Estimates for ideal, clean interfaces

HgF₂(100) covered by Zr₃Te(100) by ML-estimated r²SCAN+rVV10 (remark: this method failed a lab check: work of separation) -> W_sep 4.93 J/m^2
Li₃Sb(100) covered by PrPt₂(111) by ML-estimated r²SCAN+rVV10 (remark: this method failed a lab check: work of separation) -> W_sep 1.92 J/m^2
InNbO₄(010) covered by K₃AuO(110) by ML-estimated r²SCAN+rVV10 -> W_sep 0.44 J/m^2
LaMg(111) covered by Co₂AlSi₂(011̄1) by ML-estimated r²SCAN+rVV10 -> W_sep 2.35 J/m^2
PtCoO₂(011̄2) covered by NbAs(001) by ML-estimated r²SCAN+rVV10 -> W_sep 4.03 J/m^2
HfH₂(101) covered by MnAl(001) by ML-estimated r²SCAN+rVV10 -> W_sep 2.88 J/m^2
PdCu₃(110) covered by Nb₃Te₄(101̄0) by ML-estimated r²SCAN+rVV10 -> W_sep 2.09 J/m^2
ZrS₃(001) covered by BaPd(010) by ML-estimated r²SCAN+rVV10 (remark: this method failed a lab check: work of separation) -> W_sep 1.21 J/m^2
CaMgC₂O₆(101̄4) covered by WO₃(001) by ML-estimated r²SCAN+rVV10 -> W_sep 0.32 J/m^2
cubic PbTiO₃(100) covered by TiB₂(101̄2) by ML-estimated r²SCAN+rVV10 (remark: this method failed a lab check: work of separation) -> W_sep 2.66 J/m^2
P21212 Pd7Se4(110) on Im-3m Na(110) by ML-estimated r²SCAN+rVV10 -> W_sep 1.74 J/m^2
Y₂MoO₆(010) covered by Nb₃Sn(100) by ML-estimated r²SCAN+rVV10 (remark: this method failed a lab check: work of separation) -> W_sep 2.77 J/m^2